# Machine-learning estimates

ML-r2SCAN shifted to the HSE06 gap gives Sc₂TiO₅ [Pnma] a long-wavelength birefringence of 0.055.
ML-r2SCAN+rVV10 shifted to the HSE06 gap gives Rb₂Bi₂SrS₆ [C2/m] a long-wavelength birefringence of 0.35.
ML-r2SCAN+rVV10 shifted to the HSE06 gap predicts that BeGaSiP₃ [I-42d] has a long-wavelength birefringence of 0.0162.
ML-r2SCAN+rVV10 shifted to the HSE06 gap gives Na₂BeBr₂F₂ [Imm2] a long-wavelength birefringence of 0.057.
ML-r2SCAN shifted to the HSE06 gap predicts that CsNaCaO2 [C2/c] has a long-wavelength birefringence of 0.028.
ML-r2SCAN+U shifted to the HSE06 gap gives GaTaV₂O₆ [R3] a long-wavelength birefringence of 0.054.
ML-r2SCAN shifted to the HSE06 gap gives La₂VSe₄(PSe₄) [C222₁] a long-wavelength birefringence of 0.216.
ML-r2SCAN+U+rVV10 shifted to the HSE06 gap predicts that Cs₃MgMn₂Cl₉ [P-3m1] has a long-wavelength birefringence of 0.0020.
ML-r2SCAN+U shifted to the HSE06 gap predicts that Mn₃Cr₃Se₂O₁₆ [P1] has a long-wavelength birefringence of 0.142.
ML-r2SCAN shifted to the HSE06 gap predicts that NaCu₂BiF₈ [I422] has a long-wavelength birefringence of 0.032.
ML-r2SCAN shifted to the HSE06 gap predicts that AgCaHBr₂ [P4/nmm] has a long-wavelength birefringence of 0.0195.
ML-r2SCAN shifted to the HSE06 gap gives Mg2ZnWN4 [I-42m] a long-wavelength birefringence of 0.090.
ML-r2SCAN shifted to the HSE06 gap gives Zn₃In₆CoSe₁₉ [Cm] a long-wavelength birefringence of 0.264.
ML-r2SCAN shifted to the HSE06 gap gives BiIr(PO₄)₂ [Pmmn] a long-wavelength birefringence of 0.066.
ML-r2SCAN+U+rVV10 shifted to the HSE06 gap predicts that CrO(LuO₄) [P2₁/c] has a long-wavelength birefringence of 0.088.
ML-r2SCAN+rVV10 shifted to the HSE06 gap gives C₂H₈BrPS [P2₁/c] a long-wavelength birefringence of 0.068.
ML-r2SCAN+rVV10 shifted to the HSE06 gap gives KNaNpI₆ [P-31c] a long-wavelength birefringence of 0.0116.
ML-r2SCAN+rVV10 shifted to the HSE06 gap gives Nb₈AlCuH₁₂Br₆ [P2₁] a long-wavelength birefringence of 0.215.
ML-r2SCAN+rVV10 shifted to the HSE06 gap predicts that K₂SiO₂(OH)₂·5H₂O [P2₁] has a long-wavelength birefringence of 0.0176.
ML-r2SCAN+rVV10 shifted to the HSE06 gap predicts that C₁₂H₁₅NO [P2₁] has a long-wavelength birefringence of 0.149.
ML-r2SCAN+rVV10 shifted to the HSE06 gap predicts that Ba₃Sr₃Ge₄Se₄ [I4₁/a] has a long-wavelength birefringence of 0.103.
ML-r2SCAN+rVV10 shifted to the HSE06 gap predicts that Ca7Ge4Cl28 [P-1] has a long-wavelength birefringence of 0.0155.
ML-r2SCAN+rVV10 shifted to the HSE06 gap gives Rb2NpBr4F2 [P21] a long-wavelength birefringence of 0.056.
ML-r2SCAN+U+rVV10 shifted to the HSE06 gap predicts that CsPbCoCl₆ [P312] has a long-wavelength birefringence of 0.092.